# Machine-learning estimates for possibly hypothetical materials

[ML-r²SCAN+rVV10] P-3m1 ZrS2(0001) on P42/mnm SnO2(101) (remark: this method failed a lab check): work of interfacial separation = 0.42 J/m2
[ML-r²SCAN+rVV10] AgBr(100) on BiTaO4(010) (remark: this method failed a lab check): work of interfacial separation = 0.51 J/m2